Estimates from a network trained on simulations for materials that may not exist (not simulated directly):

Crystal & Symmetry & Theory & Remark & Result \\
\hline
amorphous Sb–Se–S (38 at.% Sb, 21 at.% Se and 41 at.% S) & - & ML-r2SCAN with HSE06's shift & a learned potential made the glass; this method failed a lab check & predicted Tauc gap 1.63 eV \\
Zr₂Sb₂S₇ & Imm2 & ML-r2SCAN+rVV10 & - & formation energy -1.06 eV/atom \\
Zn₃ZrS₂F₆ & P-3m1 & ML-DFT-r2SCAN & - & electron effective mass 0.81 m_e \\
KPrMo₂O₈ & I-4 & ML-DFT-r2SCAN & 4f levels left out & predicted band gap 3.86 eV \\
Fd-3m LaRh2(110) on P-4m2 InGaP2(100) [zincblende (110)] & - & ML-r2SCAN+rVV10 with HSE06 band edges & this method failed a lab check & electron barrier 0.96 eV \\
InAlAs (In content 31.25%)/In₀.₆₈₇₅Al₀.₁₂₅Ga₀.₁₈₇₅As heterojunction on GaAs(001) & - & ML-HSE06+SOC & this method failed a lab check & electron barrier from the first layer into the second -0.62 eV \\
amorphous Ge–Si–As–Te (4 at.% Ge, 13 at.% Si, 30 at.% As and 53 at.% Te) & - & ML-r2SCAN+D3 & a learned potential made the glass & predicted gap without tail states 1.13 eV \\
Sr₃Y₂P₄ & Pnnm & ML-DFT-HSE06 & - & predicted band gap 1.18 eV \\